Machine-learning estimates, not calculations

According to surrogate r2SCAN+rVV10, FeCo(110) [Pm-3m]/BaGeF6(11-20) [R-3m] (remark: this method failed a lab check: work of separation) has an interface separation energy of 0.6 J/m^2.
At the surrogate r2SCAN+rVV10 level, Pnma TiSi(210) on P2/c ScTaO4(010) (remark: this method failed a lab check: work of separation) shows an interface separation energy of 1.2 J/m^2.
At the surrogate r2SCAN+rVV10 level, PdCoO2(01-12) [R-3m]/ZnCr2O4(100) [Fd-3m] (remark: this method failed a lab check: work of separation) shows an interface separation energy of 1.7 J/m^2.
According to surrogate r2SCAN+rVV10, Fe(100) [Im-3m]/GdAlO3(100) [Pnma] (remark: this method failed a lab check: work of separation) has an interface separation energy of 1.7 J/m^2.
According to surrogate r2SCAN+rVV10, Bi2Al4O9(100) [Pbam]/LaTaO4(100) [P21/c] has an interface separation energy of 0.9 J/m^2.
According to surrogate r2SCAN+rVV10, BiFeO3(11-20) [R3c]/CaSnO3(100) [Pnma] has an interface separation energy of 3.1 J/m^2.
At the surrogate r2SCAN+rVV10 level, WC(11-20) [P-6m2]/CaCO3(10-11) [R-3c] (remark: this method failed a lab check: work of separation) shows an interface separation energy of 0.9 J/m^2.
At the surrogate r2SCAN+rVV10 level, Fd-3m ScNi2(100) on I4/mcm Ta2Si(101) shows an interface separation energy of 4.1 J/m^2.
At the surrogate r2SCAN+rVV10 level, CoAl(110) on Ta2B(101) (remark: this method has passed no lab check, and failed one on pairs that react) shows a work of interfacial separation per unit area of 4.3 J/m^2.
According to surrogate r2SCAN+rVV10, Fe2B(101) [I4/mcm]/NbN(10-11) [P-6m2] has an interface separation energy of 3.9 J/m^2.
At the surrogate r2SCAN+rVV10 level, InSe(0001) [P63/mmc]/GaS(0001) [P63/mmc] shows an interface separation energy of 0.2 J/m^2.
At the surrogate r2SCAN+rVV10 level, Pt(001) on CeO2(111) (fluorite structure) (remark: this method failed a lab check: a work of adhesion's change between two substrates) shows a work of interfacial separation per unit area of 1.5 J/m^2.